Estimated by a model fitted to DFT

formula  symmetry  case  method  remark  result
tetragonal SnO  -  substitutional B on the Sn site and Be occupying one Sn site side by side  estimated HSE06  -  binding energy (positive if they attract) (between neutral defects) 0.39 eV
alpha-quartz GeO2  P3121  Mn on Ge's site next to interstitial Mn  surrogate HSE06  -  binding energy (attraction positive) for Mn_Ge(-1) + Mn_i(0) → Mn_Ge–Mn_i(-1) 1.07 eV
HfZrO4  Pc  complex of a N atom occupying an O site and P in place of one O atom, an ordered alloy  estimated HSE06  -  reaction energy gain for N_O(-1) + P_O(+3) → N_O–P_O(+2) 2.21 eV
Ge  Fd-3m  interstitial Si diffusion, diamond-cubic, charge -2  surrogate HSE06  -  migration barrier 0.81 eV
HfO2  Pca21  nearest-neighbour pair of an extra Mn atom between lattice sites and the B-on-Hf substitution  estimated HSE06  -  binding energy (positive if they attract) (Fermi level at the host's own trapped hole's level) 1.85 eV
monoclinic Ga2O3  -  extra, interstitial oxygen atom beside a gallium vacancy  estimated HSE06  -  binding energy evaluated at the conduction band's bottom -1.01 eV
4H-SiC  -  Sn at a site normally held by C with an extra F atom between lattice sites as its nearest neighbour  ML-predicted HSE06  shallow levels aren't counted  ε(+3/+2) referenced to the valence band edge 0.14 eV
alpha-GaN  -  V_N vacancy beside As in place of one Ga atom  estimated HSE06  shallow levels aren't counted  location of ε(+3/+2) above the valence band edge 1.34 eV